Surrogate-model predictions for materials that may not exist (not calculations).

Task: estimate the ML-r2SCAN shifted to the HSE06 gap result for Lu5O10Te2Cl3 (C2/m, No. 12).
Answer: direct absorption edge (α = 1 μm⁻¹) 5.0 eV

Task: estimate the ML-r²SCAN result for AlMgAgY3K3Se3O6 (P1, No. 1).
Answer: predicted SOC-corrected band gap 2.7 eV

Q: What does ML-r²SCAN give for Zr4V3Ni2O3 (R-3m)?
A: The reflectivity (550 nm) is 53 %.

Q: What does ML-r²SCAN give for Rb2Be(SO4)2·2H2O (P21/c, No. 14)?
A: The hole polaron effective mass is 18 mₑ.

Task: estimate the ML-r²SCAN result for LiGd2TlS4 (Cmcm, No. 63) (T = 300 K).
Answer: median phonon mean free path for heat conduction 9 nm

Q: What does ML-r²SCAN give for Nb9O25As (I-4, No. 82)?
A: The energy of the next conduction band above the lowest one is 0.1 eV.

Q: What does ML-r2SCAN+U shifted to the HSE06 gap give for CaNbVO6 (C2)?
A: The α_dir(589 nm) is 0 per μm.

Task: estimate the ML-r²SCAN result for MnCoKH6 (F-43m, No. 216).
Answer: E(next same-spin CB) − E(lowest CB) 0.8 eV

Q: What does ML-r2SCAN+rVV10 give for Pt3K2Se4 (Fmmm, No. 69)?
A: The average phonon frequency ⟨ω⟩ is 132 cm-1.

Task: estimate the ML-r2SCAN with HSE06 band edges result for vanadium replacing Tc in TcNbO4 (I41md, No. 109) (optimal growth conditions for forming the defect) (remark: further charges may be stable).
Answer: defect formation energy at the valence band maximum (q = 0) 0.4 eV

Q: What does ML-r²SCAN give for Mg8Sb14Se15S14 (Cm, No. 8)?
A: The maximum thickness-shear electromechanical coupling coefficient k² is 2 %.

Task: estimate the ML-PBEsol result for Co2YTe3 (P6/mmm, No. 191).
Answer: highest magnetic moment on any atom 0.9 μ_B